cubic PbF<sub>2</sub>(111)/monoclinic TaON(111) stack
functional: ML-r2SCAN+rVV10
remark: this method failed a lab check
ideal work of separation: 1.3 J m-2

In<sub>x</sub>Ga<sub>1−x</sub>As (x = 0.5)/In<sub>0.0625</sub>Al<sub>0.0625</sub>Ga<sub>0.875</sub>As on a (001) Si<sub>0.75</sub>Ge<sub>0.25</sub> substrate
functional: ML-HSE06+SOC
remark: this method failed a lab check
E<sub>v</sub>(In<sub>0.5</sub>Ga<sub>0.5</sub>As) - E<sub>v</sub>(In<sub>0.0625</sub>Al<sub>0.0625</sub>Ga<sub>0.875</sub>As): 0.2 eV

a-In<sub>9</sub>Sb<sub>7</sub>Te<sub>84</sub> (at.%)
functional: ML-r2SCAN+rVV10
remark: a learned potential made the glass
formation energy per atom (E<sub>form</sub>): 0.0 eV/atom

AlSb/In0.625Al0.375As0.75Sb0.25 on In0.75Al0.25As(001)
functional: ML-HSE06+SOC
remark: this method failed a lab check
E<sub>c</sub>(In<sub>0.625</sub>Al<sub>0.375</sub>As<sub>0.75</sub>Sb<sub>0.25</sub>) - E<sub>c</sub>(AlSb): -0.7 eV

In2GaTe4 (R-3m), (0001) surface
functional: ML-r²SCAN
surface energy: 0.0 J m-2

a-Al<sub>11</sub>Ge<sub>13</sub>As<sub>15</sub>Te<sub>48</sub>Se<sub>13</sub> (at.%)
functional: ML-HSE
remark: a learned potential made the glass
predicted band gap (tail states excluded): 1.5 eV

a-SiO<sub>2</sub>/(Rb,Eu)O<sub>x</sub>/a-HfO<sub>2</sub> (Rb:Eu = 75:25 in the interlayer)
functional: ML-r²SCAN
remark: a learned potential made the glass; this method failed a lab check; the HfO2 is largely crystalline
ΔVt: -1.81 V

Ba<sub>6</sub>CaInPd<sub>2</sub> (R3)
functional: ML-r²SCAN
incompressibility: 16 GPa

K(110) on PbF2(111) (fluorite structure)
functional: ML-r2SCAN+rVV10 with HSE06 band edges
φ<sub>Bn</sub>: 0.9 eV

Ba2MgSi2O7 (C2/c), K on Ba's site
functional: ML-r2SCAN with HSE06 band edges
remark: further charges may be stable
charge-state transition level (-1/0) referenced to the VBM: 1.5 eV

Bi<sub>3</sub>Br<sub>2</sub>NaO<sub>4</sub> (Amm2)
functional: ML-r²SCAN
effective mass of holes: 2.0 mₑ

In<sub>x</sub>Al<sub>1−x</sub>As (x = 0.75)/InP on a (110) InAs<sub>0.4375</sub>P<sub>0.5625</sub> substrate
functional: ML-HSE06+SOC
remark: this method failed a lab check
E<sub>v</sub>(In<sub>0.75</sub>Al<sub>0.25</sub>As) - E<sub>v</sub>(InP): 0.3 eV